Within ML-r²SCAN+rVV10, Fe5CoB3 [No. 1] is found to have a predicted band-gap energy of 0.00 eV.
Within ML-r2SCAN, amorphous SiO2 with an Y3N metal gate (remark: a learned potential made the glass) is found to have a rigid work of separation of 3.32 J m⁻².
LiNbIrAl [No. 5] was studied in ML-r2SCAN, where its static dielectric constant equals 33.6.
Within ML-r2SCAN, La4Ru2Sn5 [No. 10] is found to have a formation energy from the elements of -0.61 eV per atom.
Within ML-r2SCAN, a neutral Zn vacancy in Zn2GeO4 (zinc germanate) [No. 122] (Zn-rich) is found to have a formation energy E_f of 7.17 eV.
A neutral Se vacancy in AgInSeTe [No. 9] (Se-rich) was studied in ML-r²SCAN+rVV10, where its formation energy E_f equals 2.16 eV.
Within ML-r²SCAN+rVV10, Cd(0001) on W-ended W2B(001) (CuAl2 structure) (remark: this method failed a lab check) is found to have a separation work of 2.72 J m⁻².
Within ML-PBEsol, the (221) surface of VRu3 [No. 221] is found to have a γ_surf of 2.91 J m⁻².
1L GaSe on a Mo(111) electrode was studied in ML-r²SCAN+rVV10 with HSE06 band edges (remark: this method failed a lab check), where its n-SBH equals 1.16 eV.
Within ML-r2SCAN, the (110) surface of Rb3(SO4)F [I4/mcm] is found to have an IP of 5.02 eV.
the In0.6875Ga0.3125As0.625Sb0.375–Ga0.875In0.125Sb heterointerface, coherently strained to (001)-oriented InAs was studied in ML-HSE06 + SOC (remark: this method failed a lab check), where its valence-band offset (first layer minus the second layer) equals -0.32 eV.
1L WSSe (Se side down) on a RhTe2 electrode was studied in ML-r²SCAN+rVV10, where its unrelaxed W_sep equals 0.31 J m⁻².
amorphous Zr3Al2 alloy was studied in ML-r2SCAN (remark: a learned potential made the glass; the modulus is about 15% above a fully relaxed glass's), where its modulus of elasticity equals 104 GPa.
Within an ML model of a learned potential, amorphous strontium silicon scandium tantalum oxide (Si/(Sr+Si+Sc+Ta) = 0.2, Sc/(Sr+Si+Sc+Ta) = 0.19, Ta/(Sr+Si+Sc+Ta) = 0.11) is found to have a density ρ of 4.47 g/cc.
Within ML-HSE06+D3, SrSiP2 [I-42d] is found to have a formation energy from the elements of -0.79 eV per atom.
amorphous lanthanum silicon phosphorus oxide (Si/(La+Si+P) = 0.2, P/(La+Si+P) = 0.18) was studied in ML-r²SCAN+rVV10 (remark: a learned potential made the glass), where its modulus of elasticity equals 72 GPa.
Within ML-r2SCAN, Cu8IrS8 [P4222] is found to have a predicted band-gap energy of 0.00 eV.
The (0001) surface of DyMgSi [No. 194] was studied in ML-r2SCAN, where its E_vac − E_F equals 2.79 eV.
The (10-1) surface of GeF2 (germanium difluoride) [No. 15] (from the bulk band edges) was studied in ML-HSE06, where its IP equals 6.89 eV.
The (111) surface of C2SiO6 [No. 136] was studied in ML-r2SCAN, where its IP equals 7.73 eV.
Cs5Sr2Nb2SbO12 [No. 63] was studied in ML-r2SCAN, where its effective mass of holes equals 5.7 m_e.
Within ML-r²SCAN, quasi-harmonic to first order, NbNiB [No. 63] is found to have a direction-averaged linear expansion coefficient α_L(300 K) computed with the r2SCAN functional of 7.0 ×10⁻⁶ K⁻¹.
GaSb(001) contacted by YC2 was studied in ML-r2SCAN, where its energy per unit interface area equals -0.16 J m⁻².
SrAs2O6 [No. 62] was studied in ML-HSE06, where its optical dielectric constant equals 3.46.
Within ML-r2SCAN, amorphous HfO2 with a Mn3Co metal gate (remark: a learned potential made the glass; this method failed a lab check) is found to have an effective work function (EWF) of 4.12 eV.
Within ML-r²SCAN+rVV10 with HSE06 band edges, a film of tetragonal CaMoO4(101) on trigonal GeO2(10-10) is found to have a valence-band offset (film minus the substrate) of 0.52 eV.
TiNi3 on SiGe(110) was studied in ML-r²SCAN with HSE06 band edges (remark: this method failed a lab check), where its n-SBH equals 0.63 eV.
Within ML-r²SCAN with HSE06 band edges, O-terminated diamond(001) contacted by PdSi (remark: this method failed a lab check) is found to have an n-SBH of 2.96 eV.
Sr2B4C3S10 [No. 88] was studied in ML-r2SCAN, where its effective mass of holes equals 4.3 m_e.
Within an ML model of an optimally tuned hybrid with spin-orbit coupling, ScTi3O6 [P6322] is found to have a predicted band-gap energy of 1.60 eV.
Within ML-r2SCAN, Zr16Al4Si5Sn15 [No. 8] is found to have a compression modulus of 109 GPa.
a-ZrAlON (19.5 at.% Zr, 18.7 at.% Al, 51.3 at.% O and 10.5 at.% N) was studied in ML-r2SCAN (remark: a learned potential made the glass), where its zero-frequency dielectric constant equals 17.6.